ML-r2SCAN+rVV10 with HSE06 band edges predicts that Se_{P} in P (phosphorus) in Cmce (in the growth regime where the defect forms most readily) (remark: further charges may be stable) has an energy of defect formation with the Fermi level at the gap centre of 1.4 eV.
ML-RPBE predicts that a (0 0 1)-oriented CeMnAsO surface in P4/nmm has an energy of nitrogen adsorption with the revised Perdew–Burke–Ernzerhof (RPBE) functional of 0.4 eV.